Machine-learned estimates follow: all values approximate what the named method would give, and none is a calculation or measurement. Some random noise has been added.

The surrogate HSE06 number for the binding energy of the complex (positive means attraction) for neutral defects of a Ru–Ru defect pair (Ru$_{Ge}$–Ru$_{Ge}$) in zinc-blende GeSi (chemically ordered alloy) is 0.0 eV.
Property: pair binding energy (neutral pair from neutral constituents, positive means attraction); system: the Sn_Ge-Cu_Si associate in zinc blende Si0.5Ge0.5 (an ordered alloy); surrogate HSE06 value: about 0.3 eV.
The surrogate HSE06 prediction for the binding energy (positive if they attract) (between neutral defects) of the complex formed by O on a lattice site and an interstitial Pd atom in diamond-cubic germanium (#227) is about 1.3 eV.
This section concerns the vacancy-centred ZnAl2V cluster in diamond cubic Si (Fd-3m), whose total neutral-cluster binding energy in surrogate HSE06 is 4.49 eV.
The table lists the surrogate HSE06 interstitial trapping energy for the complex formed when interstitial Au joins the dopant-decorated vacancy TeV in Si-I (remark: all defects neutral) as about 5.1 eV.
Entry for the (F_Si + Cᵢ) complex in zinc-blende SiGe (alloy with ordered site occupancy): surrogate HSE06 binding energy (positive if they attract) (between neutral defects) = 2.58 eV.
Note on the Ag_i defect attached to a monovacancy with two P substituted in its first shell in Si: trap binding energy (last interstitial only, all species neutral, positive if trapped) with surrogate HSE06 is 4.30 eV.
Method: surrogate HSE06; property: capture energy (drop in energy on adding one neutral interstitial to the neutral cluster); structure: diamond cubic Si containing an interstitial Fe atom attached to a single In3V defect; value: 1.96 eV.
Entry for the In_{Si}–Sc_{Si} center in silicon (Si): surrogate HSE06 binding energy (positive if they attract) (between neutral defects) = about 0.5 eV.
With the surrogate HSE06 functional, the stepwise interstitial binding energy for a single Cr interstitial attached to the Sn2V cluster in silicon-I (remark: all defects neutral) works out to about 2.6 eV.
The surrogate HSE06 number for the complex binding energy (> 0 is attractive) for neutral defects of C on Ge's site next to Fe on Ge's site in zinc-blende SiGe (F-43m, an ordered alloy) is 0.1 eV.
The value we adopt for the surrogate HSE06 pair binding energy (positive = bound) for neutral defects of an interstitial vanadium atom paired with Li at a substitutional site in silicon is 2.9 eV.
We report the surrogate HSE06 stepwise interstitial binding energy for the complex formed when Li at an interstitial site joins the S3V complex in Si (remark: all defects neutral) as 2.06 eV.
If surrogate HSE06 is used for a vacancy decorated with two Zn on adjacent substitutional sites in α-germanium with one Fe atom in an interstitial position attached, the resulting interstitial detachment energy (cost of moving the added interstitial far from the cluster, all species neutral) is 2.6 eV.
Evaluating the pairing energy (neutral pair from neutral constituents, energy cost of separating the pair) for the platinum-tin pair (Pt_Ge–Sn_Ge) in α-Ge with surrogate HSE06 gives about 0.27 eV.
Property: incremental interstitial binding energy; system: germanium containing an extra Pt atom between lattice sites attached to the dopant-decorated vacancy BV (remark: all defects neutral); surrogate HSE06 value: 4.4 eV.
The surrogate HSE06 prediction for the binding energy (neutral pair from neutral constituents, > 0 is attractive) of Mo on Si's site next to interstitial Ta in diamond cubic Si (Fd-3m) is 2.72 eV.
The association energy (> 0 is attractive) for neutral defects for a defect pair of aluminum substituting for germanium and an interstitial cobalt atom (Al_Ge–Coᵢ) in zinc-blende SiGe (an ordered alloy), according to surrogate HSE06, is 0.9 eV.
